{"compound": "amorphous P62Cr38 oxynitride with 39% N", "method": "ML-r²SCAN with HSE06's shift", "remark": "a learned potential made the glass; this method failed a lab check", "predicted Tauc gap energy ET [eV]": 3.69}
{"compound": "Ba₅In₆Mg", "space_group": "Immm, orthorhombic", "method": "ML-r²SCAN", "rigidity modulus [GPa]": 15.0}
{"compound": "C₂Ga₃Sr₉", "space_group": "P3̄m1, trigonal", "method": "ML-r²SCAN+rVV10", "bulk modulus K [GPa]": 27.0}
{"compound": "GeMnO₅Sr", "space_group": "P1, triclinic", "method": "ML-r²SCAN+U", "predicted E_gap [eV]": 1.53}
{"compound": "MgZn2F6", "space_group": "P42/mnm", "method": "ML-r²SCAN", "high-frequency dielectric constant": 2.26}
{"compound": "amorphous S₀.₆₃Ga₀.₂Ge₀.₁₇", "method": "an ML model of a learned potential", "density ρ [g/cm^3]": 2.98}
{"compound": "Cd₄S₃Se", "space_group": "R3m, rhombohedral", "system": "selenium self-interstitial, defect formation energy minimized over growth conditions", "method": "ML-r²SCAN+rVV10 with HSE06 band edges", "remark": "further charges may be stable", "formation energy (EF = Eg/2) [eV]": 1.68}
{"compound": "Ca₃Mn₂O₉Sc", "space_group": "P3̄m1, trigonal", "method": "ML-r²SCAN+U", "formation enthalpy [eV/atom]": -2.74}
{"compound": "junction between ZnCdSe (Zn fraction 0.375) and GaPSb (Sb fraction 0.6875) on a (110) ZnTe substrate", "method": "ML-HSE06 + spin-orbit coupling", "remark": "this method failed a lab check", "VBO (first layer relative to the second layer) [eV]": -1.31}
{"compound": "ZrNi/H-terminated diamond(111)", "method": "ML-r²SCAN", "areal energy density of the interface [J/m^2]": 0.73}
{"compound": "As₄BeNi₅O₂₃Ti₃Zn", "space_group": "P3, trigonal", "method": "ML-r²SCAN+U and HSE06", "low-frequency dielectric constant": 14.5}
{"compound": "Br₂Cl₂Zr", "space_group": "C2/m, monoclinic", "method": "ML-HSE06", "predicted E_gap [eV]": 3.83}
{"compound": "Ta₃Ba/a-HfSiO₄ interface, interfacial oxygen 7 nm⁻²", "method": "ML-r²SCAN", "remark": "a learned potential made the glass", "unrelaxed work of separation [J/m^2]": 1.86}
{"compound": "BaGd2O4", "space_group": "Pnma", "system": "(100) surface", "method": "an ML model of the study of adsorption in HSE06 (starting from r²SCAN's structures)", "Ead of H using HSE06 [eV]": 0.34}
{"compound": "Co₆GaMn₅", "space_group": "Immm, orthorhombic", "method": "ML-r²SCAN", "bulk modulus K [GPa]": 192}
{"compound": "Sc2Ag3Zn4", "space_group": "P-3m1", "method": "ML-r²SCAN", "plasma frequency ωp [eV]": 4.26}